Neural-network predictions for real and hypothetical materials.

We ran ML-r2SCAN+U on MnSiSnO6 (P42nm) and found that its F_vib(600 K) is 5 meV atom⁻¹.